Estimates, from a fitted model

# ML-estimated band gap [electron volts]; ML-estimated bulk modulus [gigapascals]; ML-estimated thermal conductivity κ [W/m·K]; ML-estimated Young's modulus [GPa]
TlSbSO: 1.93 23.1 1.0 31.3
GeAgBiCdS5: 1.73 43.4 0.58 48.8
Ni$_{0.9}$Mg$_{0.1}$O: 3.86 190 14 234
Ga$_{0.95}$Hg$_{0.03}$Sb$_{0.97}$Te$_{0.05}$: 0.66 56 8 75
EuCd2Sb1.7H0.3: 0.44 40.9 1.6 50
Lu$_{0.41}$Yb$_{0.59}$VO$_{4}$: 3.66 145 4.5 154
Ba$_{0.4}$Ca$_{0.6}$O: 5.44 93 3.7 140
CrSiS$_{3}$: 1.65 40.4 2.8 61
FeZnRe$_{3}$O$_{8}$: 1.00 194 4.6 185
Sm$_{2}$Y$_{2}$Al$_{2}$CuO$_{10}$: 2.62 155 2.6 201
Mn0.2Al2Cd0.8S4: 3.50 49.5 2.3 58
Cr1.9S0.1ReO6: 0.97 217 11 272
Be0.97Sr0.03SO4: 8.58 33.4 6.3 68
KNiB$_{5}$O$_{9}$: 3.93 62 4.1 96
Gd0.06Nd2.94BWO9: 3.86 118 1.5 133
KCu$_{2}$H$_{3}$Se$_{2}$O$_{10}$: 2.92 40.4 2.0 58
SrCaTeO: 3.38 53 2.9 63
PFeSb$_{0.9}$As$_{0.1}$: 0.16 121 7.1 251
KNi$_{2}$FeCl$_{2}$O$_{3}$: 2.39 38.1 4.2 51
Ba$_{3}$V$_{2}$(GeO$_{4}$)$_{4}$: 3.05 69 1.8 87
Tb$_{2.91}$Mg$_{0.5}$Gd$_{0.09}$SiS$_{7}$: 2.68 72 1.0 87
CsLu$_{0.9}$In$_{0.1}$CdTe$_{3}$: 1.75 19.2 0.60 28.9
Ge$_{0.47}$Sn$_{0.53}$Sb$_{2}$Te$_{4}$: 0.38 34.0 0.61 47.9
TbCrSeF4: 2.69 73 1.9 89
KErSiGa$_{4}$Se$_{10}$: 2.55 34.3 0.68 47.1
Rb$_{3}$Ag$_{9}$(PSe$_{4}$)$_{4}$: 1.98 30.6 0.32 29.0
Cu$_{0.08}$Al$_{0.92}$HO$_{2}$: 3.73 115 9 214
As$_{2}$Se$_{2}$O$_{9}$: 4.41 46.0 4.2 79
Rb2AgCl3: 4.46 20.2 0.58 21.4
K$_{2}$Nb$_{0.8}$Ta$_{0.2}$AgS$_{4}$: 2.56 20.0 0.9 22.7
K$_{2}$W$_{2.82}$Te$_{0.18}$Se$_{3}$O$_{16}$: 3.63 40.5 1.6 62
TaAs0.8Sb0.2O4: 3.52 73 1.7 105